Specification: ML-estimated Young's modulus of V0.12Nb0.88Si, 288 GPa
Specification: ML-estimated Young's modulus of AgAu$_{4}$Gd, 80 GPa